Surrogate-model predictions

ScRh3 (111) (Pm-3m) deposited on Ni (100) (Fm-3m)
functional: ML-estimated r²SCAN+rVV10
interfacial work of separation: 4.26 J/m²

Nb4AlC3 (0001) (P63/mmc) deposited on Nb2Se (001) (C2/m)
functional: ML-estimated r²SCAN+rVV10
interfacial work of separation: 2.55 J/m²

P63/mmc V2AlC(10-10) on Fm-3m InTe(111)
functional: ML-estimated r²SCAN+rVV10
interfacial work of separation: 1.07 J/m²

PbTiO3 (100) (P4mm) deposited on KLuS2 (10-14) (R-3m)
functional: ML-estimated r²SCAN+rVV10
interfacial work of separation: 1.56 J/m²

MnPt (101) (P4/mmm) deposited on Ir3Si4 (100) (Pnma)
functional: ML-estimated r²SCAN+rVV10
interfacial work of separation: 3.15 J/m²

P6/mmm LaCu2(10-11) on Cmc21 MoP2(111)
functional: ML-estimated r²SCAN+rVV10
interfacial work of separation: 2.65 J/m²

P4/mmm NbIr(100) on Pm-3m TiRu(111)
functional: ML-estimated r²SCAN+rVV10
interfacial work of separation: 5.29 J/m²

Hf2Ge (211) (I4/mcm) deposited on Cr (100) (Im-3m)
functional: ML-estimated r²SCAN+rVV10
interfacial work of separation: 2.97 J/m²